Machine-learning estimates, not calculations

{"formula": "Pnma SrRuO3 (010)/Fm-3m LaMg3 (110) interface", "xc": "ML-estimated r²SCAN+rVV10", "work of separation W_sep [J/m²]": 3.5}
{"formula": "Fm-3m PtSn2 (111)/P-3m1 MgI2 (0001) interface", "xc": "ML-estimated r²SCAN+rVV10", "remark": "this method failed a lab check: work of separation", "work of separation W_sep [J/m²]": 0.25}
{"formula": "Pm-3m SrTl (110)/Fm-3m DyH2 (110) interface", "xc": "ML-estimated r²SCAN+rVV10", "work of separation W_sep [J/m²]": 1.13}
{"formula": "I4/mcm Cr5B3(001) on P63/mmc PtSb(10-10)", "xc": "ML-estimated r²SCAN+rVV10", "work of separation W_sep [J/m²]": 3.29}
{"formula": "F-43m GaAs (111)A/Fd-3m Ge (111) interface", "xc": "ML-estimated r²SCAN+rVV10", "work of separation W_sep [J/m²]": 1.5}
{"formula": "P-6m2 MoP (10-11)/R-3m KNdS2 (10-11) interface", "xc": "ML-estimated r²SCAN+rVV10", "remark": "this method failed a lab check: work of separation", "work of separation W_sep [J/m²]": 1.01}
{"formula": "Cmcm YGe3 (010)/Pm-3m SrMg (110) interface", "xc": "ML-estimated r²SCAN+rVV10", "work of separation W_sep [J/m²]": 2.13}
{"formula": "I4/mmm Cs2HgO2 (110)/Fd-3m Si (100) interface", "xc": "ML-estimated r²SCAN+rVV10", "work of separation W_sep [J/m²]": 1.62}
{"formula": "I4/mmm Sr3Ti2O7 (001)/Fm-3m SrSe (100) interface", "xc": "ML-estimated r²SCAN+rVV10", "work of separation W_sep [J/m²]": 0.49}
{"formula": "C2/m Ni3Sn4 (100)/Pm-3m AuZn (111) interface", "xc": "ML-estimated r²SCAN+rVV10", "work of separation W_sep [J/m²]": 2.54}
{"formula": "I4/mmm ZrH2 (101)/I4/m Ti5Te4 (110) interface", "xc": "ML-estimated r²SCAN+rVV10", "work of separation W_sep [J/m²]": 1.09}
{"formula": "Im-3m Na(110) on C2/m NbSb2(001)", "xc": "ML-estimated r²SCAN+rVV10", "work of separation W_sep [J/m²]": 1.47}